Estimates, from a fitted model

compound | ML-estimated bulk modulus [GPa]
Cs2CuF4 is 27
tellurium monoxide (TeO) is 34
CaCu1.6Ag0.15Ni2 is 100
Ta3AlCO is 250
Ga0.02Ti1.98SnC is 150
Y2Ni2Sn is 90
MoInPt2 is 210
Y8Ge11 is 80
GePPt5 is 230
Ca2NiMoO6 is 150
Rh2S4Se3W2 is 50
Fe3Ni3TePd is 130
Mg2ZnRh5In2 is 160
Mg0.8Fe0.2Sb2O4F0.31 is 60
LaSi4 (space group P4/mbm) is 90
Lu1.8Al0.2O3 is 160
Pt5B4 is 220
sodium tetrachlorozincate (Na2ZnCl4) is 22
MnIn2CoSe5 is 37
Ti0.4Al0.6O2 is 180
MnCo is 170
Al0.4Ga0.6BrO is 27
B50O2 is 200
Ni2B2O5 is 160
Al4SiGe4 is 73
ScNi2O is 160
InP14Pb is 35
TeRu is 130
La4.5Sc0.5Ti5O17 is 150
MgGe2O5 is 170
B5Na3O9 is 40
K2.94Cs0.06CaH5 is 19